Task: estimate the ML-HSE06+D3 result for orthorhombic ordered BaTe₀.₇₅Se₀.₂₅ (space group Pmmm).
Answer: enthalpy of formation -2.1 eV per atom

Task: estimate the ML-r²SCAN with HSE06 band edges result for W_Ta in hexagonal BiTa₇O₁₉ (space group P6̄c2) (remark: further charges may be stable).
Answer: (+/0) charge transition level above the VBM 3.4 eV

Task: estimate the ML-r²SCAN+U+rVV10 result for Ni6V2Mo2O17 (space group R32).
Answer: predicted Eg 2.6 eV

Task: estimate the ML-HSE result for trigonal La₆PdSn₂S₁₄ (space group P3).
Answer: predicted Eg 2.2 eV

Q: What does ML-r²SCAN+U give for cubic Tl₂CdMgF₆ (space group Fm3̄m)?
A: The mh is 1.9 m_e.

Task: estimate the ML-r²SCAN result for CuCd2AlSe4 (space group Cm) (at 300 K).
Answer: lattice thermal conductivity without isotope scattering 2.1 W/(m·K)

Task: estimate the ML-r²SCAN result for an amorphous SiO₂/HfO₂ stack with an oxide layer whose cations are 75% thorium and 25% tantalum (remark: a learned potential made the glass; this method failed a lab check; the HfO2 is largely crystalline).
Answer: Vt shift -0.33 V

Task: estimate the ML-r²SCAN+U result for rhombohedral Ca₂MoInO₆ (space group R3̄m).
Answer: bulk elastic modulus 145 GPa